Be3C2Si4 (space group P63/mmc); ML-DFT-HSE06; predicted E_g 0.00 eV
CsBaNaV2O8 (space group P4/nmm, #129); ML-DFT-HSE06; predicted E_g 4.16 eV
ordered MgSb0.5As0.5 (space group R3m, #160); ML-DFT-HSE06; predicted E_g 0.05 eV
Lu2ZrBi2AsCl3O10 (space group Pmmn, #59); ML-DFT-HSE06; predicted E_g 3.61 eV
Hf4Nb2O13 (space group Ima2, #46); ML-DFT-HSE06; predicted E_g 4.18 eV
Cs4Rb2Bi3F15 (space group Pnma, #62); ML-DFT-HSE06; predicted E_g 5.68 eV
Ca2CdTe3 (space group P-3m1, #164); ML-DFT-HSE06; predicted E_g 1.91 eV
HfAl8C7 (space group R-3m, #166); ML-DFT-HSE06; predicted E_g 0.29 eV
C7H3ClN4 (space group P2_1/c, #14); ML-DFT-HSE06; predicted E_g 3.96 eV
BaZrSe3 (space group Pnma); ML-DD-RSH-CAM with spin-orbit coupling; predicted E_g 1.03 eV
BaRu2O6 (space group P-31m, #162); ML-GW (G₀W₀@r2SCAN); predicted E_g 1.67 eV
Mg8Hg8Zn16Se31Te (space group Cm, #8); ML-HSEsol; predicted E_g 1.73 eV